Estimates from a network trained on simulations for possibly hypothetical materials (not calculations):

With ML-r²SCAN+rVV10, we obtain for Ba16Te4Se3S9 (I4/mmm) (remark: without LO-TO splitting) a highest-frequency Γ mode without LO–TO splitting of 227 cm⁻¹.

Calculations on La2O4SiTe (Pbcm) with ML-r²SCAN+rVV10, averaged at 300 K yield a mean hole effective mass mh* of 0.92 m₀.

With ML-HSE06, we obtain for Hf2Np6Te4As2Se3 (C2/m) a predicted bandgap of 0.00 eV.

Calculations on monolayer WS2 in contact with NbC (100) with ML-r²SCAN+rVV10 with HSE06 band edges (remark: this method failed a lab check) yield a Schottky barrier to the conduction band of 0.23 eV.

With ML-HSE06, we obtain for Sr5FeGeO8 (Immm) a heat of formation of -2.50 eV/atom.

With ML-r²SCAN+rVV10 with HSE06 band edges, we obtain for a film of Ir (111) on B2O3 (01−11) (trigonal boria type) a Schottky barrier to the conduction band of 4.02 eV.

With ML-r²SCAN+rVV10, we obtain for amorphous Al0.37Ba0.25Zr0.21Si0.17O1.565 (remark: a learned potential made the glass) a Young's modulus of elasticity of 77 GPa.

Calculations on a Hg self-interstitial (Hg_{i}) in HgTe (F-43m) with ML-HSE06 (remark: further charges may be stable) yield a (+1/0) defect level above the top of the valence band of 0.20 eV.

With ML-G0W0 with spin-orbit coupling, we obtain for ErNaSe2 (R-3m) (remark: 4f levels left out) a predicted bandgap of 3.32 eV.

Calculations on O7ScVW (P213) with ML-r²SCAN+rVV10 yield an effective mass of a hole (m*h) of 11.0 m₀.

With ML-r2SCAN, we obtain for NiThZn (P-62m) a bulk modulus B of 106 GPa.

With ML-r²SCAN+rVV10, we obtain for orthorhombic CaTi2O4 (001) on top of cubic SrHg (110) (remark: this method failed a lab check) a work of interfacial separation of 1.40 J/m2.